| crystal | symmetry | case | method | remark | result |
|---|---|---|---|---|---|
| Ta$_2$O$_5$ | C2/m | H interstitial ($\mathrm{H_{i}}$) | an ML model of the study of a defect (r2SCAN, against HSE06's band edges) | further charges may be stable | defect formation enthalpy at mid-gap E$_F$ under the growth conditions most favourable to the defect -0.1 eV |
| AlN (0001)A with a Nb$_4$N$_5$ (100) overlayer | - | - | ML-r2SCAN+rVV10 with HSE06 band edges | this method failed a lab check | barrier height Φ$_{Bn}$ 2.7 eV |
| GdInCuO$_4$ | P4/mmm | - | ML-DFT-r2SCAN | - | E$_{form}$ -2.1 eV atom⁻¹ |
| R-3m Bi2Se3(0001) on P-3m1 ZrS2(0001) | - | - | ML-r2SCAN+rVV10 with HSE06 band edges | - | valence band discontinuity ΔE$_v$ (positive if higher in Bi$_2$Se$_3$) 0.9 eV |
| HfGe on InGaP2(110) | - | - | ML-r2SCAN with HSE06 band edges | this method failed a lab check | barrier height Φ$_{Bn}$ 0.7 eV |
| Y (0001)/PtSi (011) | - | - | ML-r2SCAN+rVV10 | this method failed a lab check | W$_{sep}$ 3.5 J m-2 |
| WRe6C3N | P63mc | - | ML-r2SCAN, quasi-harmonic to first order | - | r2SCAN-calculated average linear thermal expansivity at T = 300 K 4 ×10⁻⁶ K⁻¹ |
| CsMgTh$_2$SbTe$_4$ | I4/mcm | - | ML-DFT-HSE06 | - | estimated bandgap energy 0.4 eV |
| a-Al$_2$O$_3$ covered by Lu | - | - | ML-DFT-r2SCAN | a learned potential made the glass; this method failed a lab check | metal gate effective work function 3.4 eV |
| Rb2UN2Cl4·2H2O | P-1 | - | ML-DFT-r2SCAN | - | effective mass (holes) 23 mₑ |
| Mg3Mo2O9 | P21/m | interstitial Mg, in the growth that favours it most | ML-r2SCAN with HSE06 band edges | further charges may be stable | defect formation energy E^f for a mid-gap Fermi level 1.1 eV |
| Pm-3m LaMg(100) on P63/mmc MoTe2(0001) | - | - | ML-r2SCAN+rVV10 with HSE06 band edges | this method failed a lab check | barrier height Φ$_{Bn}$ 0.3 eV |
| Hf$_3$Sc$_2$Au$_3$ | Cmcm | - | ML-DFT-r2SCAN | - | estimated bandgap energy 0.0 eV |
| β-(Al$_x$Ga$_{1-x}$)$_2$O$_3$ (x = 0.375)/β-Al$_x$In$_{1-x}$GaO$_3$ (x = 0.5) (substrate: β-Al$_{1.5}$In$_{0.5}$O$_3$(010)) | - | - | an ML model of a dielectric-dependent hybrid+SOC | this method failed a lab check | valence band discontinuity ΔE$_v$ (positive if higher in β-Al$_{0.75}$Ga$_{1.25}$O$_3$) -0.2 eV |
| Ca$_4$Cd$_3$CuHf$_8$O$_{24}$(010) slab | Pm | - | ML-DFT-r2SCAN | - | E$_{vac}$ − E$_{VBM}$ 5.6 eV |
| LiCu$_5$P$_2$S$_8$ | Pm | - | ML-r2SCAN+D4 | - | estimated bandgap energy 1.4 eV |
| Mg31NiO32 | Pm-3m | - | ML-DFT-r2SCAN | - | mean linear CTE at 300 K 10 ×10⁻⁶ K⁻¹ |
| BaN$_2$F$_8$ | I-4 | - | ML-DFT-r2SCAN | - | ε(0) 7 |
| amorphous As$_{39}$Ge$_{35}$Te$_{26}$ | - | - | ML-r2SCAN+rVV10 | a learned potential made the glass | formation energy per atom 0.1 eV atom⁻¹ |
| PbSCl | Immm | H interstitial ($\mathrm{H_{i}}$) | an ML model of the study of a defect (r2SCAN+rVV10, against HSE06's band edges) | further charges may be stable | defect formation enthalpy at mid-gap E$_F$ under the growth conditions most favourable to the defect 1.1 eV |
| amorphous P$_{71}$Al$_{29}$ | - | - | ML-DFT-r2SCAN | a learned potential made the glass | formation energy per atom -0.4 eV atom⁻¹ |
| NiPo | P4/nmm | - | ML-r2SCAN+rVV10 | - | estimated bandgap energy 0.0 eV |
| CaMg$_3$Br$_8$ | R-3m | - | ML-r2SCAN+rVV10 | - | estimated bandgap energy 4.8 eV |
| Sc$_5$Ge$_4$ | C2/m | - | ML-r2SCAN, quasi-harmonic to first order | - | r2SCAN-calculated average linear thermal expansivity at T = 300 K 12 ×10⁻⁶ K⁻¹ |
| NiO2 | P-3m1 | at 300 K | ML-DFT-r2SCAN | - | isotopically pure lattice thermal conductivity 223 W m-1 K-1 |
| MgCd4S5 | R3m | In on Cd's site, in the growth that favours it most | ML-r2SCAN+rVV10 with HSE06 band edges | further charges may be stable | defect formation energy E^f for a mid-gap Fermi level -0.5 eV |
| Fe$_2$TiSi | Fm-3m | neutral Fe monovacancy (VFe), Fe-rich conditions | ML-DFT-r2SCAN | - | E$_{form}$ 1.2 eV |
| amorphous As55Se45 | - | - | ML-r2SCAN with HSE06's shift | a learned potential made the glass; this method failed a lab check | estimated Tauc band gap 1.4 eV |
| In$_{0.0625}$Al$_{0.9375}$P$_{0.9375}$Sb$_{0.0625}$/Si (substrate: Si(001)) | - | - | ML-HSE06+SOC | this method failed a lab check | valence band discontinuity ΔE$_v$ (positive if higher in In$_{0.0625}$Al$_{0.9375}$P$_{0.9375}$Sb$_{0.0625}$) -0.3 eV |
| amorphous Ge$_{30}$Si$_9$Sb$_5$S$_{56}$ | - | - | ML-r2SCAN with HSE06's shift | a learned potential made the glass; this method failed a lab check | estimated Tauc band gap 1.4 eV |
| K$_2$YbMgBi$_2$ | P-4m2 | 300 K | ML-r2SCAN+rVV10 | - | isotopically pure lattice thermal conductivity 1.8 W m-1 K-1 |
| MgMn$_3$Zn$_{16}$Au$_{20}$ | P2/m | - | ML-DFT-r2SCAN | - | plasma energy 6.0 eV |